Surrogate-model predictions

[ML-predicted HSE06] theta-Al2O3, empty Al lattice site with the O-on-Al substitution as its nearest neighbour: Fermi-level-dependent binding energy at the conduction band's bottom = -2.01 eV
[estimated HSE06] 4H-SiC in P63mc, C_Si-Zn_C complex (remark: shallow levels aren't counted): -1/-2 level, VBM-referenced = 2.14 eV
[estimated HSE06] SiGe, ordered as zinc blende (the real alloy is random), substitutional As on the Ge site adjacent to an extra O atom between lattice sites: binding energy (positive if they attract) (Fermi level at the conduction band's bottom) = 0.16 eV
[surrogate HSE06] polar orthorhombic HfO2, first-neighbour pair formed by Ti occupying one Hf site and the H_i defect (remark: shallow levels aren't counted): ε(+2/+1) − E_V = 0.44 eV
[ML-predicted HSE06] anatase TiO2, Ta-on-Ti substitution as a nearest neighbour of Li occupying one Ti site (remark: shallow levels aren't counted): distance of the +2/+1 level below the conduction band = 2.72 eV
[ML-predicted HSE06] zinc-blende InP, Ag on In's site next to Ga on P's site (remark: shallow levels aren't counted): -1/-2 thermodynamic level (from VBM) = 1.24 eV
[ML-estimated HSE06] ZnTe, C in interstitial configuration in charge state 0, zinc-blende: migration barrier = 0.81 eV
[ML-estimated HSE06] hexagonal GeO2, Cd_Ge-S_O pair: binding energy (positive if they attract) (Cd_Ge(+1) + S_O(+2) → Cd_Ge–S_O(+3)) = 4.7 eV
[ML-estimated HSE06] wurtzite BeO in P63mc, complex of silver substituting for beryllium and nickel replacing a beryllium atom (remark: shallow levels aren't counted): +1/0 level relative to the VBM = 1.4 eV
[ML-predicted HSE06] Si-I, Pd on the Si sublattice directly beside the Ni_i defect: binding energy with pair and constituents neutral = 0.5 eV
[estimated HSE06] diamond, one Mg atom in place of a host C atom immediately neighbouring the N_i defect: binding energy (Fermi level at the valence band's top) = 3.76 eV
[surrogate HSE06] wurtzite AlN, Mn on Al's site next to P on Al's site (remark: shallow levels aren't counted): ε(+2/+1) referenced to the valence band edge = 1.21 eV
[estimated HSE06] ZrO2 in P21/c, interstitial S atom in charge state 0, monoclinic: energy barrier for diffusion (excluding formation) = 1.89 eV
[estimated HSE06] bixbyite In2O3, nearest-neighbor pair of an antimony atom occupying an indium site and a carbon atom occupying an oxygen site: binding energy for C_O(+2) + Sb_In(+2) + 3 e⁻ → C_O–Sb_In(+1) = 0.79 eV
[estimated HSE06] MgO in Fm-3m, Sn_Mg-Be_i pair (remark: shallow levels aren't counted): transition level below conduction band (-1/-2) = 0.11 eV
[surrogate HSE06] beta-Ga2O3, single Nb atom replacing Ga immediately neighbouring Be substituting for Ga: complex binding energy with E_F at the conduction band's bottom = 0.15 eV